Estimated by a model fitted to DFT

crystal  symmetry  case  method  remark  result
HfO2  Pca21  nearest-neighbour configuration of the Li_i defect and Nb occupying one Hf site  estimated HSE06  shallow levels aren't counted  -2/-3 thermodynamic level (from VBM) 5.49 eV
rock-salt MgO  -  Mg vacancy beside Fe replacing a Mg atom  ML-predicted HSE06  -  fixed-charge binding energy for Fe_Mg(0) + v_Mg(-2) → Fe_Mg–v_Mg(-2) 0.18 eV